Surrogate-model predictions

Formula & Space group & Case & Theory & Result \\
\hline
SiC & P63mc & Zn_Si + V_Si complex [-2], 4H & surrogate HSE06 & migration barrier 3.8 eV \\
ZrO2 & - & Ti in interstitial configuration with charge 0, monoclinic & surrogate r2SCAN & migration barrier 2.51 eV \\
zinc-blende ZnTe & - & interstitial Zr atom in charge state 0 & ML-estimated r2SCAN & rate-limiting migration barrier 1.26 eV \\
ZnSe & F-43m & migration of interstitial fluorine, zinc-blende, charge +1 & ML-predicted HSE06 & migration energy 1.67 eV \\
CdTe & F-43m & N_i(+1), zinc-blende & ML-r2SCAN & kinetic barrier to long-range diffusion 0.79 eV \\